Approximate values from a learned model for real and hypothetical materials.

The (10-2) surface of AuGeBS4 in P21 (from the bulk band edges) was studied in ML-r2SCAN+rVV10, where its E_vac − E_VBM equals 6.09 eV.